compound, space group, method, average elastic wave velocity vm [km s⁻¹]
zinc copper nickel germanide (Zn₃Cu₃Ni₈Ge₂), P2, ML-DFT (r2SCAN), 2.9